Surrogate-model predictions

[surrogate HSE06] cubic InP (F-43m), extra, interstitial N atom beside a Mn atom at an interstitial site: defect-pair binding energy for Mn_i(+2) + N_i(0) → Mn_i–N_i(+2) = 0.95 eV
[surrogate HSE06] rhombohedral LaAlO3, Mg_La substitution beside C in place of one Al atom: binding energy of the neutral pair = 5.08 eV